Properties predicted by machine learning for known or invented materials (not first-principles results):

Formula & Symmetry & Case & Functional & Remark & Result \\
\hline
SrPtS & P213 & (100) surface & ML-DFT-r2SCAN & - & ionization potential 3.54 eV \\
C15H12FN3O & P21 & - & ML-DFT-HSE06 & - & estimated band gap 3.86 eV \\
Sc$_{3}$GaN & Cmcm, no. 63 & - & ML-DFT-r2SCAN & - & plasma energy in r2SCAN 2.96 eV \\
amorphous SiO$_{2}$/HfO$_{2}$ interface modified by an oxide layer of 75 at.% Li and 25 at.% Ca on a cation basis & - & - & ML-DFT-r2SCAN & a learned potential made the glass; this method failed a lab check; the HfO2 is largely crystalline & threshold shift -0.852 V \\
tungstia & P$\bar{1}$, no. 2 & nitrogen at the oxygen position, growth conditions giving the lowest defect formation energy & ML-r2SCAN with HSE06 band edges & further charges may be stable & formation energy with Fermi level in mid gap 3.06 eV \\
trigermanium tetranitride (010) & Pnma, no. 62 & - & ML-DFT-r2SCAN & - & ionization potential 5.87 eV \\
K$_{0.5}$Ag$_{0.5}$Ta$_{0.5}$Nb$_{0.5}$O$_{3}$/CaZrO$_{3}$ interface grown on LaSc$_{0.25}$In$_{0.75}$O$_{3}$(001) & - & - & an ML model of a dielectric-dependent hybrid + spin-orbit coupling & this method failed a lab check & electron barrier from the first layer into the second 2.32 eV \\
In$_{0.375}$Ga$_{0.625}$As$_{0.75}$P$_{0.25}$/InSb$_{0.125}$As$_{0.875}$ interface grown on In$_{0.25}$Al$_{0.75}$Sb(001) & - & - & ML-HSE06 + spin-orbit coupling & this method failed a lab check & electron barrier from the first layer into the second -0.09 eV \\
Nb3Sn on Si(111) & - & - & ML-r2SCAN with HSE06 band edges & this method failed a lab check & electron barrier 0.32 eV \\
NaSc2SbS6 & P3 & - & ML-DFT-r2SCAN & - & formation energy -1.39 eV/atom \\
Ca(001)/NaF(001) (rock salt structure) & - & - & ML-r2SCAN+rVV10 with HSE06 band edges & - & electron barrier 1.39 eV \\
ZrSnO$_{3}$ (001) & P4mm, no. 99 & from the bulk band edges & ML-DFT-r2SCAN & - & ionization potential 4.97 eV \\
GaP/Al$_{0.375}$In$_{0.625}$P interface grown on GaAs(001) & - & - & ML-HSE06 + spin-orbit coupling & this method failed a lab check & electron barrier from the first layer into the second 0.26 eV \\
MgSnSb2 & I-42d & Ga on Sn's site & ML-DFT-HSE06 & further charges may be stable & transition level above valence band (0/-1) 0.01 eV \\
Sr$_{12}$Ge$_{3}$Te$_{2}$S$_{4}$ & P3m1, no. 156 & - & ML-r2SCAN+rVV10 & - & estimated band gap 0.49 eV \\
Ca3GaN3 & P21/c & N vacancy & ML-r2SCAN with HSE06 band edges & further charges may be stable & transition level above valence band (+1/0) 2.83 eV \\
Rb2Ir3Ga2 & P6222 & (10-10) surface & an ML model of the study of adsorption in HSE06 (starting from r2SCAN's structures) & - & adsorption energy of N by HSE06 0.05 eV \\
AsCa2RhO6 & R3 & - & ML-DFT-r2SCAN & - & hole mass 5.8 m_e \\
MgVSi$_{2}$O$_{6}$ (100) & P2$_{1}$/c, no. 14 & - & an ML model of the study of adsorption in HSE06 (starting from r2SCAN's structures) & - & adsorption energy of OH by HSE06 -0.88 eV \\
Y$_{4}$NbN$_{4}$ & I4/m, no. 87 & Nb and Y on each other's sites, charge: 0 & ML-DFT-r2SCAN & - & energy to exchange two nearby atoms 1.95 eV \\
HfNi$_{6}$Sn (110) & P4/mmm, no. 123 & - & ML-DFT-r2SCAN & - & work function 4.29 eV \\
P6H6O6 & P21/c & - & ML-r2SCAN+rVV10 & - & bulk modulus 14.2 GPa \\
BiSb$_{3}$Te$_{6}$ & Cm, no. 8 & - & ML-r2SCAN and r2SCAN+rVV10 & - & electronic permittivity 31.4 \\
Ba$_{6}$Sr$_{9}$V$_{4}$P$_{6}$O$_{40}$ & P2$_{1}$2$_{1}$2, no. 18 & strontium-on-phosphorus antisite, growth conditions giving the lowest defect formation energy & ML-r2SCAN with HSE06 band edges & further charges may be stable & formation energy with Fermi level in mid gap 4.06 eV \\